# Learned estimates of DFT results for known or invented materials

When AlSi6 in #38 is calculated with ML-r2SCAN, the imaginary part of the interband dielectric function at 1.25 eV is 2.40.
When SrMg2N2 in #164 is calculated with ML-r²SCAN shifted to the HSE06 gap, the n_⊥c (λ = 589 nm) is 2.37.